Estimates for ideal, clean interfaces

1. tetragonal Bi2O2Se(112) on top of tetragonal ZnF2(101): ML-estimated r2SCAN+rVV10 interface separation energy 0.45 J/m^2
2. hexagonal Ru2B3(10-10) on top of rhombohedral GeTe(11-20): ML-estimated r2SCAN+rVV10 (remark: this method failed a lab check: work of separation) interface separation energy 1.71 J/m^2
3. cubic TaC(100) on top of hexagonal PrBr3(11-20): ML-estimated r2SCAN+rVV10 (remark: this method failed a lab check: work of separation) interface separation energy 0.4 J/m^2
4. α-Ti3SiC2(10-12) on top of fcc Co(110): ML-estimated r2SCAN+rVV10 interface separation energy 3.65 J/m^2
5. cubic TiIr3(100) on top of rhombohedral RbTmS2(10-11): ML-estimated r2SCAN+rVV10 (remark: this method failed a lab check: work of separation) interface separation energy 1.6 J/m^2
6. CsCl-type PrHg(100) on top of perovskite LaRhO3(001): ML-estimated r2SCAN+rVV10 (remark: this method failed a lab check: work of separation) interface separation energy 4.03 J/m^2
7. B2 HoMg(110) on top of cubic Si(100): ML-estimated r2SCAN+rVV10 (remark: this method failed a lab check: work of separation) interface separation energy 2.68 J/m^2
8. cubic YB12(111) on top of bcc Li(110): ML-estimated r2SCAN+rVV10 interface separation energy 3.09 J/m^2
9. film of Ag(111) on Sn-ended 211 MAX-type Zr2SnC(0001): ML-estimated r2SCAN+rVV10 (remark: this method has passed no lab check, and failed one on pairs that react) work of interfacial separation per unit area 1.97 J/m^2
10. tetragonal MnPd(001) on top of hexagonal YCu5(10-10): ML-estimated r2SCAN+rVV10 interface separation energy 3.23 J/m^2
11. cubic Cs2PtCl6(111) on top of rhombohedral Sb2TeSe2(0001): ML-estimated r2SCAN+rVV10 interface separation energy 0.24 J/m^2
12. P4/mbm Hf3Si2(100) on Fm-3m KBr(100): ML-estimated r2SCAN+rVV10 (remark: this method failed a lab check: work of separation) interface separation energy 0.62 J/m^2
13. antiperovskite K3AuO(110) on top of orthorhombic YAlO3(100): ML-estimated r2SCAN+rVV10 interface separation energy 1.43 J/m^2
14. monoclinic Ni5Ge3(100) on top of tetragonal InGaSb2(100) [zincblende (110)]: ML-estimated r2SCAN+rVV10 (remark: this method failed a lab check: work of separation) interface separation energy 1.88 J/m^2
15. D0a TaNi3(010) on top of cubic Ti2C(110): ML-estimated r2SCAN+rVV10 interface separation energy 4.91 J/m^2
16. fcc Rh(110) on top of MoSi2-type TaNi2(110): ML-estimated r2SCAN+rVV10 interface separation energy 5.13 J/m^2